ML-BEEF-vdW, on RPBE's structures gives hexagonal Mn3Fe3Ga2(10-14) surface in P-6m2 an adsorption energy of H by BEEF-vdW of -0.68 eV.
ML-r2SCAN gives cubic NiInBi(110) surface in F-43m an adsorption energy of F by r2SCAN of -0.54 eV.
ML-RPBE gives tetragonal Tc4BeSi3(100) surface in I4/mmm an adsorption energy of OH by RPBE of -0.42 eV.
ML-RPBE predicts that cubic CaCoAs(100) surface in F-43m has an adsorption energy of H by RPBE of -0.31 eV.
an ML model of the study of adsorption in HSE06+D4 (starting from r²SCAN's structures) predicts that hexagonal Nb2PtN(0001) surface in P63/mmc has an adsorption energy of OH by HSE06+D4 of -1.76 eV.
ML-RPBE predicts that orthorhombic La4GaSnO(311) surface in Cmcm has an adsorption energy of N by RPBE of -2.05 eV.
ML-r2SCAN predicts that hexagonal Zr5CoSn3(10-10) surface in P63/mcm has an adsorption energy of H by r2SCAN of -1.05 eV.
ML-RPBE gives monoclinic Gd3RhO6(012) surface in P21/m an adsorption energy of H by RPBE of -0.81 eV.